| Crystal | Space group | Theory | Result |
|---|---|---|---|
| Mn₇V₁₄FeGe₇ | R3̄m | ML-r2SCAN | maximum plasma energy ħω_p 2.43 eV |
| Sc6As5Sn | C2/m | ML-r2SCAN | reflectivity for light of wavelength 650 nm 41.2 % |